According to ML-hybrid DFT (HSE06), amorphous La52Pt48 oxynitride with 29% N (remark: a learned potential made the glass) has an estimated gap with tail states of 3.28 eV.

At the ML-r²SCAN+D3 level, amorphous Ge₅Si₁₅Te₈₀ (at.%) (remark: a learned potential made the glass) shows an estimated gap without tail states of 1.06 eV.